Estimates, from a fitted model

For each compound: ML-estimated band gap [electron-volts]; ML-estimated Vickers hardness H_V [gigapascals]; ML-estimated mean atomic volume [Å³ per atom]; ML-estimated melting point [kelvin]
B₀.₁₂Cr₁.₈₈O₃, 3.05 23 9.47 2265
TlSm₂RbTe₂Se₂, 1.54 1.6 33.3 1456
CsInSe3, 2.04 1.1 33.5 892
SbSe₂NBr₆, 1.87 0.9 31.6 386
SnIBr, 2.87 0.44 33.7 541
CdRbYSe₃, 2.53 1.4 29.6 1361
BiZnS₂F, 1.30 1.5 19.48 1067
Pr₄S₃O₄, 2.55 5.4 18.99 1902
ZnLu₂MnO₆ (No. 14), 2.14 11 10.90 1869
Ba₂As₀.₇₁Gd₁.₂₉Se₅, 1.85 2.1 29.2 1431
Sr₀.₃Eu₂.₇TeN (No. 221), 1.06 3.2 26.9 1657
MoNi₃O₆, 2.06 7.7 10.37 1700
Bi₃Nd₂K₅Te₄Se₆, 0.93 1.2 32.8 1204
Hf₇O₁₀, 0.87 15 12.06 2439
K₃Yb₀.₈₅Gd₀.₁₅Si₂O₇ (No. 193), 3.97 6.0 15.39 1674
Ni₂Cs₉Ge₃Cl₁₉, 2.30 1.2 31.7 704
Zn₁.₉₈Ba₀.₀₂SeS, 3.00 1.8 21.3 1711
BiSc0.86Ni0.14O3, 2.96 6.0 13.45 1605
AuCl₄Ga₅O₄, 3.11 3.4 19.43 929
SnNiCu₂S₄, 1.22 2.8 19.19 1038
Ce₀.₀₃La₀.₉₇CuSO (No. 129), 3.03 3.5 16.95 1788
Pb₀.₀₅La₀.₉₅O₁.₄H₀.₂, 4.06 6.1 15.93 2028
P₂Rh₀.₂Pt₀.₈, 0.51 15 15.43 1731
BaMgSO, 4.15 3.8 20.2 1724
LaB2O4F, 7.13 8 11.12 1526
PtGa₂BaO₅, 2.56 7.1 13.64 1713
Na₃NiB₅O₁₀, 3.68 5.5 10.49 1210
Ba2.97Sr0.03Ag2Sn2S8, 2.30 2.0 25.8 1276
Ga₀.₁₁Sb₁.₈₉S₀.₃, 0.46 1.3 29.0 714
HoAg₀.₈Cu₀.₂Te₂ (No. 113), 1.11 1.7 28.6 1317
Li5H7(W2O9)2, 4.58 2.8 11.25 747
I-43d Si3(LaO3)4, 6.48 8 13.50 2098